Estimates, from a fitted model

Columns: ML-estimated highest optical phonon frequency [cm⁻¹]; ML-estimated Young's modulus [GPa]
Ba2GeF8: 610 61
Ho2Te3: 160 61
Li2Ge3MgO8: 870 130
Gd4Bi2Ir4Se17: 230 74
Al0.76B0.24N: 970 350
Sr6CaTe2Se3O19: 860 90
CuH4Sr2(BrO2)2: 2800 49
Pnma Ba2Sn: 120 28